Machine-learning estimates, not calculations

- orthorhombic HfO2 (Pca21), substitutional Lu on the Hf site paired with substitutional Sc on the Hf site (Lu_Hf–Sc_Hf): ML-predicted HSE E_bind (Lu_Hf^- + Sc_Hf^- → (Lu_Hf-Sc_Hf)^2-, positive = bound) -0.15 eV